Properties predicted by machine learning for known or invented materials (not calculations).

ML-DFT-HSE06 gives Sr4Sb2O(001) [#139] (from the bulk band edges) an ionization energy of 3.94 eV.

ML-r²SCAN+rVV10 gives an orthorhombic TiSi(110)/orthorhombic CaAg(010) junction (remark: this method failed a lab check) a work of separation per unit area of 1.72 J m-2.

an ML model of a dielectric-dependent hybrid + spin-orbit coupling predicts that a PbZrxTi1−xO3 (x = 0.25)/KNbO3 heterostructure on a (001) PbZr0.25Ti0.75O3 substrate (remark: this method failed a lab check) has a conduction-band offset (KNbO3 minus PbZr0.25Ti0.75O3) of -0.47 eV.

ML-DFT-r2SCAN gives amorphous Y0.38Ti0.31Si0.21La0.1Ox (remark: a learned potential made the glass) a predicted Eg (with band tails) of 3.46 eV.